ML estimates for possibly hypothetical materials (not simulated directly).

[ML-r²SCAN+rVV10] Cr(110)/B-terminated VB2(0001) (remark: this method failed a lab check): work of interfacial separation per unit area = 5.18 J/m²